## rubidium calcium tantalate in P4/mmm
ML-DFT-HSE06 results
high-frequency dielectric constant: 3.6

## Sr4Mn3O10 in I4/mmm
ML-PBEsol+U results
high-frequency dielectric constant: 8

## Ca8B5C4N13 in P-1
ML-DFT-r2SCAN results
high-frequency dielectric constant: 4.0

## CdGe4O2H4Cl2 in P41
ML-DFT-HSE06 results
high-frequency dielectric constant: 4.5

## ZnFeAl4O8 in F-43m
ML-r2SCAN+U and HSE06 results
high-frequency dielectric constant: 3.2

## Cs3Al5Se8S in C2/c
ML-DFT-r2SCAN results
clamped-ion permittivity ε∞ computed with the r2SCAN functional: 4.0

## LiLu2AgMg8S12 in Pm
ML-DFT-r2SCAN results
clamped-ion permittivity ε∞ computed with the r2SCAN functional: 4.9

## Mg5TeSe4 in Pmc21
ML-r2SCAN and r2SCAN+rVV10 results
high-frequency dielectric constant: 4.4

## CuNb3O8 in P-1
ML-PBEsol+U results
high-frequency dielectric constant: 7.0

## AgWF6 in P-1
ML-r2SCAN+U and HSE06 results
high-frequency dielectric constant: 2.5

## Sn4OS3 in Pmn21
ML-DFT-HSE06 results
high-frequency dielectric constant: 9

## Rb2AgTaO4 in P4/mmm
ML-PBE0 results
high-frequency dielectric constant: 3.3

## Sr2Ni(SeO3)2Cl2 in P21/c
ML-r2SCAN+U and HSE06 results
high-frequency dielectric constant: 3.2

## AgCo2(P2O7)2 in I4/m
ML-PBEsol+U results
high-frequency dielectric constant: 5.7

## MgBaS2 in P41212
ML-DFT-r2SCAN results
clamped-ion permittivity ε∞ computed with the r2SCAN functional: 4.3

## Sr12Bi2Se3S12 in P-1
ML-DFT-r2SCAN results
clamped-ion permittivity ε∞ computed with the r2SCAN functional: 5.4

## Mg6ZnFeO8 in P4/mmm
ML-r2SCAN+U and HSE06 results
high-frequency dielectric constant: 3.3

## MgFe(CN)4 in P42/mcm
ML-DFT-HSE06 results
high-frequency dielectric constant: 2.8

## Zn4Ta2O9 in P-1
ML-DFT-HSE06 results
high-frequency dielectric constant: 4.0

## magnesium hydride in Pnma
ML-DFT-HSE06 results
high-frequency dielectric constant: 4.0

## Rb3AlBi2 in Ibam
ML-DFT-r2SCAN results
clamped-ion permittivity ε∞ computed with the r2SCAN functional: 7.7

## MgSiTeO6 in P-31c
ML-DFT-r2SCAN results
clamped-ion permittivity ε∞ computed with the r2SCAN functional: 3.3

## Ca4Al6Si3HgO20 in P21
ML-B3LYP results
high-frequency dielectric constant: 2.7

## Ca2PdO4 in Pbam
ML-DFT-r2SCAN results
high-frequency dielectric constant: 5.7

## CaMg2In2Te2As4 in Cmc21
ML-HSE06, on the structure from r2SCANh results
high-frequency dielectric constant (HSE06): 10

## Ni2TeO5 in C2/c
ML-PBE0 results
high-frequency dielectric constant: 4.2

## Mg5O4F2 in P-6
ML-DFT-r2SCAN results
clamped-ion permittivity ε∞ computed with the r2SCAN functional: 2.7

## ordered CsRbMg0.5Hg0.5H4 in P21/m
ML-DFT-r2SCAN results
clamped-ion permittivity ε∞ computed with the r2SCAN functional: 3.0

## LiCuO in I4/mmm
ML-DFT-HSE06 results
high-frequency dielectric constant: 4.6

## Rb2CuP in Cmcm
ML-r2SCAN and r2SCAN+rVV10 results
high-frequency dielectric constant: 5.7

## LiGeI3 in R3m
ML-DFT-HSE06 results
high-frequency dielectric constant: 6.4

## Mn4ZnNi3F24 in P-1
ML-DFT-HSE06 results
high-frequency dielectric constant: 2.7